# Surrogate-model predictions for materials that may not exist (not first-principles results)

Ba2 Ca2 Sb2 Se1 (space group I4/mmm) was studied in ML-r2SCAN+rVV10, where its single-crystal elastic constant C66 equals 20.1 GPa.
Within ML-r2SCAN+U, Be1 Mn1 Ni1 O10 V3 Zn2 (space group C2/c) is found to have an energy offset of the next same-spin conduction band of 0.03 eV.
Within ML-DFT-r2SCAN, C6 Sc1 Ti2 W3 (space group R3m) is found to have an optical absorption per unit volume of a small spherical particle in water between 400 and 700 nm of 10.1 μm²/μm³.
Ga4 Ge1 O7 (space group Pmn2_1) was studied in ML-DFT-r2SCAN, where its ΘD equals 320 K.
Within ML-DFT-r2SCAN, Cr6 Pt1 Ta9 Zr2 (space group Pbcm) is found to have a single-crystal elastic constant C12 of 132 GPa.
Within ML-DFT-r2SCAN, Nb1 Zn1 Zr2 (space group P4/mmm) is found to have a real dielectric function ε1(633 nm) of 1.0.
Within ML-r2SCAN+rVV10, Ge4 Ir4 K1 Na1 Zn2 (space group Cm) is found to have a cohesive energy of the solid of 4.61 eV per atom.
Within ML-DFT-r2SCAN, Ca3GaSn2 (space group C2/c) is found to have a lowest-energy plasmon of 12.2 eV.